{"compound": "CaScAg3Te2S2", "space_group": "C2/m", "system": "Te vacancy, in the growth that favours it most", "method": "ML-r²SCAN+rVV10 with HSE06 band edges", "remark": "further charges may be stable", "midgap formation energy [eV]": 1.8}